# Values estimated by a neural network for possibly hypothetical materials

V6PtGe (Pm-3) was studied in ML-r²SCAN, where its bulk modulus under hydrostatic loading equals 195 GPa.